Machine-learning estimates, not calculations

Task: estimate the ML-predicted r2SCAN+rVV10 result for a Cu(100)/Rb2PtC2(10-10) junction (remark: this method failed a lab check: work of separation).
Answer: work of interfacial separation 0.52 J m⁻²

Q: What does ML-predicted r2SCAN+rVV10 give for a SrSn(010)/K2PtCl6(110) junction (remark: this method failed a lab check: work of separation)?
A: The work of interfacial separation is 1.5 J m⁻².

Q: What does ML-predicted r2SCAN+rVV10 give for a ZrSiSe(001)/CuS2(100) junction?
A: The work of interfacial separation is 0.29 J m⁻².

Task: estimate the ML-predicted r2SCAN+rVV10 result for a NiAs(10-10)/MoN(11-20) junction.
Answer: work of interfacial separation 2.03 J m⁻²

Q: What does ML-predicted r2SCAN+rVV10 give for R-3m Bi3Se4(0001) on Pbca HfO2(010) (remark: this method failed a lab check: work of separation)?
A: The work of interfacial separation is 0.68 J m⁻².

Q: What does ML-predicted r2SCAN+rVV10 give for F-43m NiMnSb(111) on C2/m TaTe2(20-1)?
A: The work of interfacial separation is 1.34 J m⁻².

Task: estimate the ML-predicted r2SCAN+rVV10 result for the Tl(0001)–C(001) (diamond structure) interface (remark: this method failed its lab check).
Answer: work of separation (WoS) 1.15 J m⁻²

Q: What does ML-predicted r2SCAN+rVV10 give for I4/mcm Nb5Si3(100) on Pm-3m LiTl(110)?
A: The work of interfacial separation is 2.22 J m⁻².

Task: estimate the ML-predicted r2SCAN+rVV10 result for a Mo(110)/LaNbO4(22-1) junction (remark: this method failed a lab check: work of separation).
Answer: work of interfacial separation 1.61 J m⁻²

Q: What does ML-predicted r2SCAN+rVV10 give for a SrMg2As2(0001)/cubic CuI(111)B junction?
A: The work of interfacial separation is 0.8 J m⁻².

Q: What does ML-predicted r2SCAN+rVV10 give for a V3Ge(111)/ZnO(0001)A junction (remark: this method failed a lab check: work of separation)?
A: The work of interfacial separation is 3.92 J m⁻².

Q: What does ML-predicted r2SCAN+rVV10 give for an Er(0001)/BaCO3(100) junction (remark: this method failed a lab check: work of separation)?
A: The work of interfacial separation is 1.38 J m⁻².

Task: estimate the ML-predicted r2SCAN+rVV10 result for an IrO2(100)/V2AlC(0001) junction.
Answer: work of interfacial separation 5.83 J m⁻²

Task: estimate the ML-predicted r2SCAN+rVV10 result for a Mo3Ge(100)/Ba5Ta4O15(0001) junction (remark: this method failed a lab check: work of separation).
Answer: work of interfacial separation 1.14 J m⁻²

Task: estimate the ML-predicted r2SCAN+rVV10 result for a NbRu(101)/B6As(10-11) junction (remark: this method failed a lab check: work of separation).
Answer: work of interfacial separation 4.03 J m⁻²

Q: What does ML-predicted r2SCAN+rVV10 give for an YH2(111)/AlNbO4(20-1) junction (remark: this method failed a lab check: work of separation)?
A: The work of interfacial separation is 0.63 J m⁻².

Task: estimate the ML-predicted r2SCAN+rVV10 result for a Cu15Si4(110)/WC(10-11) junction.
Answer: work of interfacial separation 3.85 J m⁻²

Q: What does ML-predicted r2SCAN+rVV10 give for an AgInS2(101)/Xe(110) junction?
A: The work of interfacial separation is 0.18 J m⁻².

Task: estimate the ML-predicted r2SCAN+rVV10 result for an Ag2SiO3(001)/PbBi2S4(001) junction.
Answer: work of interfacial separation 1.06 J m⁻²

Task: estimate the ML-predicted r2SCAN+rVV10 result for P4/mmm NbRu(110) on I4/mcm Co2B(101).
Answer: work of interfacial separation 4.89 J m⁻²

Q: What does ML-predicted r2SCAN+rVV10 give for P-3m1 SiTe2(0001) on Pm-3m NbRh3(100)?
A: The work of interfacial separation is 2.82 J m⁻².

Task: estimate the ML-predicted r2SCAN+rVV10 result for an Ag2F(10-10)/monoclinic MoO2(100) junction.
Answer: work of interfacial separation 1.58 J m⁻²

Q: What does ML-predicted r2SCAN+rVV10 give for a V3S(110)/ScNi2(100) junction?
A: The work of interfacial separation is 3.07 J m⁻².

Q: What does ML-predicted r2SCAN+rVV10 give for a NbIr(101)/AuZn(110) junction?
A: The work of interfacial separation is 3.27 J m⁻².